Estimates for ideal, clean interfaces

1. Fm-3m NbC(100) on Fm-3m NaCl(110): estimated r2SCAN+rVV10 (remark: this method failed a lab check: work of separation) ideal work of separation 0.4 J/m²
2. cubic Laves phase ScNi2 (111) on a tetragonal FeNi (001) substrate: estimated r2SCAN+rVV10 ideal work of separation 4.4 J/m²
3. Fm-3m ThP(100) on Im-3m Nb(100): estimated r2SCAN+rVV10 ideal work of separation 2.6 J/m²
4. tetragonal Bi2O2Se (112) on a tetragonal MnO2 (100) substrate: estimated r2SCAN+rVV10 ideal work of separation 0.7 J/m²
5. α-Ti3AlC2 (0001) on an antiperovskite K3OI (100) substrate: estimated r2SCAN+rVV10 (remark: this method failed a lab check: work of separation) ideal work of separation 2.3 J/m²
6. orthorhombic TaNi3 (100) on a rhombohedral Bi4Te3 (10-14) substrate: estimated r2SCAN+rVV10 (remark: this method failed a lab check: work of separation) ideal work of separation 2.4 J/m²
7. hexagonal perovskite Ba5Ta4O15 (0001) on a trigonal MgCl2 (0001) substrate: estimated r2SCAN+rVV10 ideal work of separation 0.3 J/m²
8. P21/c Ag2SiS3(001) on P-4m2 InGaSb2(100) [zincblende (110)]: estimated r2SCAN+rVV10 ideal work of separation 0.5 J/m²
9. orthorhombic Pd2B (110) on an orthorhombic MgGeN2 (010) substrate: estimated r2SCAN+rVV10 (remark: this method failed a lab check: work of separation) ideal work of separation 1.4 J/m²
10. antiperovskite Ti3AlC (100) on a L12 ThRh3 (111) substrate: estimated r2SCAN+rVV10 ideal work of separation 3.8 J/m²
11. hexagonal Re (0001) on a cubic ScPt (111) substrate: estimated r2SCAN+rVV10 ideal work of separation 3.4 J/m²
12. P-31c Ti6O(0001) on Pnma Sr2Sn(001): estimated r2SCAN+rVV10 (remark: this method failed a lab check: work of separation) ideal work of separation 1.8 J/m²